# Surrogate-model predictions (not first-principles results)

MgZnSeS in R3m, Zr on Mg's site; ML-r²SCAN with HSE06 band edges (remark: further charges may be stable); (0/-) acceptor level above the valence band: 3.11 eV